Estimates for ideal, clean interfaces

Crystal	Method	Remark	Result
fluorite-type calcium fluoride (110)/calcium(111) interface	surrogate r2SCAN+rVV10	this method failed a lab check: a work of adhesion's change between two substrates	interface separation energy 0.63 J m⁻²
P6/mmm CoSn(10$\bar{1}$0) deposited on Cmcm YGe$_{3}$(001)	surrogate r2SCAN+rVV10	-	work of separation per unit area 2.35 J m⁻²
P$\bar{4}$3n silver phosphate (110) deposited on Cmc2$_{1}$ barium zinc fluoride (010)	surrogate r2SCAN+rVV10	-	work of separation per unit area 0.63 J m⁻²
Cmcm SnSe(010) on Fm-3m K2Te(110)	surrogate r2SCAN+rVV10	-	work of separation per unit area 0.39 J m⁻²
R-3m SrSn2As2(0001) on Fm-3m ThN(111)	surrogate r2SCAN+rVV10	-	work of separation per unit area 1.32 J m⁻²
BaO-terminated cubic perovskite-type barium titanate (001)/iridium(111) interface	surrogate r2SCAN+rVV10	this method failed a lab check: a work of adhesion's change between two substrates	interface separation energy 0.96 J m⁻²
P2$_{1}$3 cobalt monosilicide (100) deposited on I4$_{1}$md niobium phosphide (101)	surrogate r2SCAN+rVV10	-	work of separation per unit area 3.24 J m⁻²
Pm-3m ErMg(110) on Pnma SrCaSn(100)	surrogate r2SCAN+rVV10	this method failed a lab check: work of separation	work of separation per unit area 1.12 J m⁻²